# Neural-network predictions for real and hypothetical materials

Compound	Symmetry	Case	Theory	Remark	Result
ScAg4 contact to Si(111), with interfacial F	-	-	ML-r²SCAN with HSE06 band edges	this method failed a lab check	E_c − E_F at the interface 0.32 eV
Ti4C3Se	Pm-3m	neutral Se vacancy, Se-rich	ML-DFT (r2SCAN)	-	energy of formation 2.68 eV
non-crystalline SiAlON (21.9 at.% Si, 17.2 at.% Al, 43.9 at.% O and 17.1 at.% N)	-	-	ML-r²SCAN+rVV10	a learned potential made the glass	gravimetric density 2.83 g/cm3
Co15CuAl15B	Cm	-	ML-DFT (r2SCAN)	-	predicted bandgap energy 0.00 eV
amorphous Al0.5Zr0.5O1.27N0.32 on GaAs	-	-	ML-r²SCAN with hybrid band edges	a learned potential made the glass; this method failed a lab check	CBM of Al0.5Zr0.5O1.27N0.32 relative to GaAs 1.48 eV
Hf2Cd3In2Sn	Pmmm, No. 47	-	ML-DFT (r2SCAN)	-	ΔE_f -0.12 eV per atom
α-Al	-	dilute P solute	ML-DFT (r2SCAN)	-	solution enthalpy referenced to the pure solute element 0.69 eV
CdBe2Se3 (133) surface	Fdd2, No. 43	-	ML-r²SCAN+rVV10	-	E_surf 0.56 J/m2
cubic LaPd3(100) on orthorhombic AlInN2(010) [wurtzite (10-10)]	-	-	ML-r²SCAN+rVV10	this method failed a lab check	work of separation (WoS) 2.71 J/m2
YPd5In2	I4/mmm, No. 139	-	ML-DFT (r2SCAN)	-	modulus of rigidity 52 GPa
Na2ZrI6	R-3, No. 148	-	ML-r²SCAN+rVV10	-	electron effective mass m* 2.55 m₀
β-Al0.5Ga1.5O3/β-Al1.25Ga0.75O3 interface (substrate: β-Ga2O3(−201))	-	-	an ML model of a dielectric-dependent hybrid + SOC	this method failed a lab check	CBM of β-Al1.25Ga0.75O3 relative to β-Al0.5Ga1.5O3 0.69 eV
Hf3Al7Re3Pb6O28	I41/acd, No. 142	-	ML-DFT (r2SCAN)	-	clamped-ion dielectric permittivity ε(∞) 5.36
non-crystalline silicon sodium strontium oxide (Na/(Si+Na+Sr) = 0.35, Sr/(Si+Na+Sr) = 0.21)	-	-	ML-r²SCAN+rVV10	a learned potential made the glass	gravimetric density 3.02 g/cm3
C13H12N4O2	Pnma, No. 62	-	ML-r²SCAN+rVV10	-	m_h 7.2 m₀
Sr4S3ZrO12	P-1, No. 2	S and Zr on each other's sites, charge: 0	ML-DFT (r2SCAN)	-	formation energy of a close antisite pair 3.70 eV
tetragonal Y2BiO2(101) on cubic BaZrO3(100)	-	-	ML-r²SCAN+rVV10	this method failed a lab check	work of separation (WoS) 1.66 J/m2
SrHf16Ti2Si22 (100) surface	P-4, No. 81	-	ML-DFT (r2SCAN)	-	sulfur adsorption energy calculated with the r²SCAN functional -2.79 eV
LaI2F	Cmcm, No. 63	-	ML-r²SCAN+rVV10	-	Tr(κ_L)/3 of the isotopically pure material at room temperature (BTE, r2SCAN functional) 2.47 W/(m·K)
amorphous Si61Mo22Hf12Zr5 oxide	-	-	ML-r²SCAN+rVV10	a learned potential made the glass	formation energy E_f -2.92 eV per atom
orthorhombic NiB(010) on cubic Cu2O(110)	-	-	ML-r²SCAN+rVV10	this method failed a lab check	work of separation (WoS) 1.92 J/m2
Sr2CaS3	Immm	-	ML-r²SCAN+rVV10	-	predicted bandgap energy 2.82 eV
Mg7O(BO3)4	C2/c, No. 15	-	ML-DFT (r2SCAN)	-	m_h 9.8 m₀
Nb4ZnB2As	P-6m2, No. 187	-	ML-DFT (r2SCAN)	-	predicted bandgap energy 0.00 eV
AlAs	F-43m	O on As's site	ML-DD-RSH-CAM	further charges may be stable	transition level ε(-1/0) measured from the VBM 1.61 eV
RuMg2Al7 (101) surface	P4/mnc, No. 128	-	ML-DFT (r2SCAN)	-	work function φ 4.03 eV
Rh(001)/Si-terminated W5Si3-type W5Si3(110) interface	-	-	ML-r²SCAN+rVV10	this method failed a lab check	interfacial cleavage energy 4.88 J/m2
non-crystalline As-Ga-Ge-Se (31 at.% Ga, 14 at.% Ge and 8 at.% Se, balance As)	-	-	ML-hybrid DFT (HSE06)	a learned potential made the glass	predicted electronic gap not counting tail states 1.87 eV
Sb(0001)/molybdite-type MoO3(100) interface	-	-	ML-r²SCAN+rVV10 with HSE06 band edges	-	E_c − E_F at the interface 0.42 eV
non-crystalline Ge-Si-Te-As (34 at.% Si, 24 at.% Te and 7 at.% As, balance Ge)	-	-	ML-r²SCAN with HSE06's shift	a learned potential made the glass; this method failed a lab check	predicted E_Tauc 0.63 eV
Cs4Hg3Br10	I4/mmm	-	ML-r²SCAN+rVV10	-	modulus of rigidity 8.7 GPa
Sn4As3 on AlAs(001)	-	-	ML-DFT (r2SCAN)	-	interfacial energy per unit area (γ_int) 0.67 J/m2